Surrogate-model predictions:

When CaLa$_{2}$HfCl$_{2}$O$_{5}$ (space group P$\bar{1}$, No. 2) is calculated with ML-r²SCAN, the mean phonon frequency is 264 1/cm.

When Cs$_{2}$SeO$_{4}$ (space group Pnma, No. 62) is calculated with ML-r²SCAN, the mean phonon frequency is 291 1/cm.

When Y$_{2}$Cu$_{2}$In (space group P4/mbm, No. 127) is calculated with ML-r²SCAN, the mean phonon frequency is 120 1/cm.

When Rb$_{2}$B$_{6}$H$_{6}$SeO$_{16}$ (space group P$\bar{1}$, No. 2) is calculated with ML-r²SCAN, the mean phonon frequency is 783 1/cm.

We ran ML-r²SCAN+rVV10 on CdInSbTe (space group R3m) and found that its mean phonon frequency is 108 1/cm.

When SrAu$_{2}$ (space group Imma, No. 74) is calculated with ML-r²SCAN, the mean phonon frequency is 81 1/cm.

When Cu$_{2}$MgO$_{4}$ (space group I4$_{1}$/amd, No. 141) is calculated with ML-r²SCAN+U, the mean phonon frequency is 391 1/cm.

When YSc$_{3}$BiPPbO$_{11}$ (space group P$\bar{1}$, No. 2) is calculated with ML-r²SCAN, the mean phonon frequency is 370 1/cm.

When EuNbO$_{5}$ (space group P2$_{1}$/m, No. 11) is calculated with ML-r²SCAN+rVV10, the mean phonon frequency is 346 1/cm.

When LiCoNbO$_{4}$ (space group Cmcm, No. 63) is calculated with ML-r²SCAN+U, the mean phonon frequency is 363 1/cm.

When Sr2SnRuO6 (space group I4/m) is calculated with ML-r²SCAN, the mean phonon frequency is 308 1/cm.

When Y4Pd12Al (space group Im-3m) is calculated with ML-r²SCAN, the mean phonon frequency is 134 1/cm.

We ran ML-r²SCAN on Ir1 O6 Sr3 Zn1 (space group R-3c, rhombohedral) and found that its mean phonon frequency is 273 1/cm.

We ran ML-r²SCAN+rVV10 on CdGaSbTe (space group R3m, No. 160) and found that its mean phonon frequency is 123 1/cm.

We ran ML-r²SCAN+rVV10 on CrSnSeS$_{3}$ (space group P6$_{3}$mc, No. 186) and found that its mean phonon frequency is 214 1/cm.

When Bi$_{2}$InS$_{4}$Cl (space group C2/m, No. 12) is calculated with ML-r²SCAN+rVV10, the mean phonon frequency is 165 1/cm.

We ran ML-r²SCAN+U on Mg$_{6}$As$_{2}$Au$_{2}$O$_{5}$ (space group C222$_{1}$, No. 20) and found that its mean phonon frequency is 291 1/cm.

When SiVO4 (space group Cmmm) is calculated with ML-r²SCAN+U, the mean phonon frequency is 490 1/cm.

We ran ML-r²SCAN on Na$_{8}$Zn$_{5}$O$_{10}$ (space group Cm, No. 8) and found that its mean phonon frequency is 276 1/cm.

When La2NdSc3S3O6 (space group P4mm) is calculated with ML-r²SCAN, the mean phonon frequency is 283 1/cm.

We ran ML-r²SCAN on Y3CuSiS7 (space group P63) and found that its mean phonon frequency is 229 1/cm.

When Li$_{2}$BaMg(PO$_{4}$)$_{2}$ (space group P$\bar{3}$, No. 147) is calculated with ML-r²SCAN, the mean phonon frequency is 466 1/cm.

When CdLa2MnTe5 (space group I4/mcm) is calculated with ML-r²SCAN, the mean phonon frequency is 96 1/cm.

We ran ML-r²SCAN on Ba$_{5}$In$_{4}$O$_{10}$F$_{2}$ (space group C2/c, No. 15) and found that its mean phonon frequency is 239 1/cm.